Machine-learning estimates, not calculations

We ran surrogate HSE06 on interstitial Li next to interstitial O in β-Ga2O3 and found that its binding energy when E_F lies at the conduction band's bottom is 1.68 eV.

We ran surrogate HSE06 on Ag on Si's site next to a vacancy of Si in diamond cubic Si and found that its complex binding energy, Ag_Si(0) + v_Si(0) → Ag_Si–v_Si(0) is 3.02 eV.

We ran ML-HSE06 on Ca substituting for Ga paired with Hf in place of one Ga atom in wurtzite GaN and found that its binding energy (positive if they attract) (Ca_Ga(-1) + Hf_Ga(+1) → Ca_Ga–Hf_Ga(0)) is 0.57 eV.

We ran ML-predicted HSE06 on a complex of an interstitial Li atom and the O monovacancy at nearest-neighbour separation in HfZrO4 (Pc) (an ordered alloy) (remark: shallow levels aren't counted) and found that its +1/0 level, VBM-referenced is 4.74 eV.

When the Nb_Hf-Ni_i complex in monoclinic HfO2 is calculated with ML-estimated HSE06, the binding energy (attraction positive) for Nb_Hf(+1) + Ni_i(0) → Nb_Hf–Ni_i(+1) is 0.35 eV.

We ran surrogate HSE06 on a Na interstitial beside a vacant N site in wurtzite AlN (remark: shallow levels aren't counted) and found that its +4/+2 level relative to the VBM is 0.32 eV.

When Cl hopping via vacancies in Y2O3 (Ia-3) (bixbyite, on O's site, paired with a vacancy of O, charge +3) is calculated with surrogate HSE06, the energy barrier for diffusion (excluding formation) is 1.77 eV.

We ran ML-r2SCAN on Ge migration by the interstitial mechanism in AlAs (F-43m) (zinc-blende, charge +1) and found that its hopping barrier for long-range diffusion is 1.02 eV.

We ran surrogate r2SCAN on the interstitial Ni atom [+3] in YF3 (Pnma) (orthorhombic) and found that its migration barrier is 2 eV.

We ran ML-estimated r2SCAN on Y hopping via vacancies in GaP (F-43m) (zinc-blende, on Ga's site, paired with a vacancy of Ga, charge -3) and found that its migration energy is 2.31 eV.

When Nb in place of one Ga atom paired with a N_i interstitial in CuAu-I ordered InGaAs2 (P-4m2) (an ordered alloy) is calculated with ML-predicted HSE06 (remark: shallow levels aren't counted), the E_C − ε(0/-1) is 0.01 eV.

We ran ML-predicted HSE06 on a Sn_Hf substitution beside copper substituting for silicon in hafnon, HfSiO4 (remark: shallow levels aren't counted) and found that its energy of the +1/0 transition below the conduction band bottom is 6.76 eV.

When the Sr-on-La substitution with a single In atom replacing La as its nearest neighbour in hexagonal La2O3 (P-3m1) is calculated with ML-estimated HSE06 (remark: shallow levels aren't counted), the position of the -1/-3 level above the VBM is 4.78 eV.

When the Br-on-S substitution adjacent to Na on the Mo sublattice in molybdenite (MoS2) (P63/mmc) is calculated with ML-estimated HSE06, the defect-pair binding energy for Br_S(+1) + Na_Mo(-2) → Br_S–Na_Mo(-1) is 1.35 eV.

We ran estimated HSE06 on a complex of a Re_W substitution and substitutional S on the Se sublattice in 2H-WSe2 (P63/mmc) and found that its binding energy (positive if they attract) (between neutral defects) is -0.04 eV.

We ran ML-r2SCAN on B atom at an interstitial site in charge state +3 in Cu2O (cuprite) and found that its rate-limiting migration barrier is 0.89 eV.

We ran ML-HSE06 on the nearest-neighbour configuration of an extra O atom between lattice sites and one Ga atom in place of a host P atom in zinc-blende InP (F-43m) (remark: shallow levels aren't counted) and found that its +4/+2 level relative to the VBM is 0.02 eV.

We ran ML-HSE06 on S_Te + V_Te complex with charge 0 in ZnTe (F-43m) (zinc-blende) and found that its long-range migration barrier is 2.02 eV.

When La on Al's site next to Sn on Al's site in sapphire (Al2O3) is calculated with ML-HSE06, the pair binding energy for a Fermi level at the conduction band's bottom is 0.39 eV.

We ran surrogate HSE06 on a single Ti atom replacing Zr next to one Co atom in an interstitial position in monoclinic ZrO2 and found that its binding energy of the neutral pair is 0.9 eV.

We ran ML-estimated r2SCAN on diffusing Zr interstitials with charge +2 in TiO2 (anatase) and found that its activation energy for migration is 1.31 eV.

When La on Si's site next to Sb on Si's site in zinc-blende SiGe (F-43m) (an ordered alloy) is calculated with surrogate HSE06 (remark: shallow levels aren't counted), the +1/0 thermodynamic level (from VBM) is 0.24 eV.

When interstitial Bi in the -1 charge state in ZnSe (zinc-blende) is calculated with surrogate HSE06, the migration barrier is 0.92 eV.

When interstitial O with a single Fe atom replacing In as its nearest neighbour in bixbyite In2O3 (Ia-3) is calculated with ML-predicted HSE06 (remark: shallow levels aren't counted), the location of ε(+1/0) above the valence band edge is 1.23 eV.

When F_O bound to a nearest-neighbour O vacancy in the +1 charge state in BeO (P63mc) (wurtzite) is calculated with ML-estimated HSE06, the migration barrier is 4.95 eV.

We ran estimated HSE06 on As at a Sb site paired with a Mo atom occupying a Ga site in zinc-blende GaSb and found that its binding energy (positive if they attract) (between neutral defects) is 0.16 eV.

When F at a S site beside a Ba atom occupying a Zn site in zinc-blende ZnS (F-43m) is calculated with surrogate HSE06, the binding energy of the neutral pair is 1.06 eV.

When the first-neighbour pair formed by Nb occupying one Si site and a single P atom replacing O in orthorhombic Si2N2O is calculated with surrogate HSE06, the binding energy when E_F lies at the valence band's top is -0.09 eV.

We ran ML-estimated r2SCAN on Zr on Zn moving with a neighbouring V_Zn, q = 0 in ZnO (P63mc) (wurtzite) and found that its hopping barrier for long-range diffusion is 1.41 eV.

When the Au_N–V_N complex in rock-salt TiN is calculated with ML-estimated r2SCAN, the energy barrier for diffusion (excluding formation) is 3.72 eV.

When the +2 state of interstitially diffusing Pt in BN (F-43m) (zinc-blende) is calculated with surrogate r2SCAN, the migration enthalpy is 2.42 eV.

When the Te_O-V_O pair in rock-salt MgO is calculated with estimated HSE06, the binding energy (positive if they attract) (Te_O(0) + v_O(0) → Te_O–v_O(0)) is 0.76 eV.